Estimated by a model fitted to DFT

Rh(001) on YTaO4(010) (M′-fergusonite structure) by ML-predicted r2SCAN+rVV10 (remark: this method failed a lab check: a work of adhesion's change between two substrates) -> separation work 1.15 J m-2
yttrium platinum antimonide (110) (F-43m)/strontium telluride (100) (Fm-3m) by ML-predicted r2SCAN+rVV10 -> ideal work of separation (W$_{sep}$) 0.72 J m-2
V$_{3}$B$_{2}$(100) (P4/mbm)/platinum silicide (011) (Pnma) by ML-predicted r2SCAN+rVV10 -> ideal work of separation (W$_{sep}$) 4.48 J m-2
potassium magnesium hydride (100) (Pm-3m)/lithium hydride (100) (Fm-3m) by ML-predicted r2SCAN+rVV10 -> ideal work of separation (W$_{sep}$) 0.24 J m-2
diplatinum silicide (100) (I4/mmm)/Sr$_{2}$Nb$_{5}$O$_{9}$(001) (P4/mmm) by ML-predicted r2SCAN+rVV10 -> ideal work of separation (W$_{sep}$) 1.73 J m-2
chromium disilicide (10-10) (P6$_{2}$22)/lead sulfide (100) (Fm-3m) by ML-predicted r2SCAN+rVV10 -> ideal work of separation (W$_{sep}$) 1.72 J m-2
barium molybdate (101) (I4$_{1}$/a)/RbAgO(110) (I4/mmm) by ML-predicted r2SCAN+rVV10 -> ideal work of separation (W$_{sep}$) 0.75 J m-2
Au(111) on SrMoO4(112) (scheelite structure) by ML-predicted r2SCAN+rVV10 (remark: this method failed a lab check: a work of adhesion's change between two substrates) -> separation work 0.53 J m-2
LuMg(111) (Pm-3m)/PtSn$_{2}$(110) (Fm-3m) by ML-predicted r2SCAN+rVV10 -> ideal work of separation (W$_{sep}$) 2.46 J m-2
titanium aluminide (101) in contact with nickel monosilicide (210) (MnP structure) by ML-predicted r2SCAN+rVV10 (remark: this method has passed no lab check, and failed one on pairs that react) -> separation work 3.34 J m-2
potassium(110) in contact with gallium phosphate (01−12) (berlinite structure) by ML-predicted r2SCAN+rVV10 (remark: this method failed a lab check: a work of adhesion's change between two substrates) -> separation work 1.57 J m-2
Mo$_{3}$Ge(111) (Pm-3n)/calcium fluoride (111) (Fm-3m) by ML-predicted r2SCAN+rVV10 (remark: this method failed a lab check: work of separation) -> ideal work of separation (W$_{sep}$) 1.38 J m-2
Pd$_{7}$Se$_{4}$(110) (P2$_{1}$2$_{1}$2)/AlGaN$_{2}$(010) (Pmc2$_{1}$) [wurtzite (10-10)] by ML-predicted r2SCAN+rVV10 (remark: this method failed a lab check: work of separation) -> ideal work of separation (W$_{sep}$) 1.67 J m-2
copper tungsten sulfide (001) (I-42m)/silver chloride (100) (Fm-3m) by ML-predicted r2SCAN+rVV10 -> ideal work of separation (W$_{sep}$) 0.54 J m-2
Ti$_{5}$Al$_{2}$C$_{3}$(0001) (R-3m)/tantalum carbide (100) (Fm-3m) by ML-predicted r2SCAN+rVV10 -> ideal work of separation (W$_{sep}$) 3.77 J m-2
AuSn(10-11) (P6$_{3}$/mmc)/iron monosilicide (100) (P2$_{1}$3) by ML-predicted r2SCAN+rVV10 (remark: this method failed a lab check: work of separation) -> ideal work of separation (W$_{sep}$) 2.46 J m-2
CoPt(100) (P4/mmm)/cadmium chloride (0001) (R-3m) by ML-predicted r2SCAN+rVV10 (remark: this method failed a lab check: work of separation) -> ideal work of separation (W$_{sep}$) 0.47 J m-2
K$_{2}$Pt(110) (Fm-3m)/copper indium telluride (110) (I-42d) by ML-predicted r2SCAN+rVV10 -> ideal work of separation (W$_{sep}$) 0.92 J m-2
TiRu(111) (Pm-3m)/rhodium(111) (Fm-3m) by ML-predicted r2SCAN+rVV10 -> ideal work of separation (W$_{sep}$) 4.72 J m-2
potassium selenide (111) (Fm-3m)/RbLuSe$_{2}$(10-14) (R-3m) by ML-predicted r2SCAN+rVV10 -> ideal work of separation (W$_{sep}$) 0.33 J m-2
C2/m NbSb2(10-1) on P21/c MoO2(010) by ML-predicted r2SCAN+rVV10 -> ideal work of separation (W$_{sep}$) 0.7 J m-2
Fm-3m HoS(100) on Pmmn Ag3Sn(001) by ML-predicted r2SCAN+rVV10 -> ideal work of separation (W$_{sep}$) 1.26 J m-2
osmium(10-11) (P6$_{3}$/mmc)/Ru$_{5}$Si$_{3}$(010) (Pbam) by ML-predicted r2SCAN+rVV10 -> ideal work of separation (W$_{sep}$) 5.25 J m-2
zirconium ditelluride (0001) (P-3m1)/palladium monotelluride (10-10) (P6$_{3}$/mmc) by ML-predicted r2SCAN+rVV10 -> ideal work of separation (W$_{sep}$) 0.28 J m-2
VIr$_{3}$(111) (Pm-3m)/La$_{10}$Si$_{8}$O$_{3}$(10-10) (P6/mmm) by ML-predicted r2SCAN+rVV10 -> ideal work of separation (W$_{sep}$) 3.39 J m-2
Fm-3m Ca(111) on P42/mnm IrO2(101) by ML-predicted r2SCAN+rVV10 -> ideal work of separation (W$_{sep}$) 4.1 J m-2
zirconium nitride (100) (Fm-3m)/neodymium monosulfide (100) (Fm-3m) by ML-predicted r2SCAN+rVV10 -> ideal work of separation (W$_{sep}$) 1.09 J m-2
ZrRh$_{3}$(111) (Pm-3m)/ScNi$_{2}$(110) (Fd-3m) by ML-predicted r2SCAN+rVV10 -> ideal work of separation (W$_{sep}$) 4.3 J m-2
cobalt aluminide (110) in contact with titanium carbide (110) (rock salt structure) by ML-predicted r2SCAN+rVV10 (remark: this method has passed no lab check, and failed one on pairs that react) -> separation work 4.15 J m-2
zinc oxide (11-20) (P6$_{3}$mc)/aluminum nitride (11-20) (P6$_{3}$mc) by ML-predicted r2SCAN+rVV10 -> ideal work of separation (W$_{sep}$) 4.48 J m-2
zirconium dihydride (101) (I4/mmm)/cesium germanium iodide (11-20) (R3m) by ML-predicted r2SCAN+rVV10 (remark: this method failed a lab check: work of separation) -> ideal work of separation (W$_{sep}$) 0.47 J m-2
TiRe(100) (Pm-3m)/zirconium(0001) (P6$_{3}$/mmc) by ML-predicted r2SCAN+rVV10 -> ideal work of separation (W$_{sep}$) 5.67 J m-2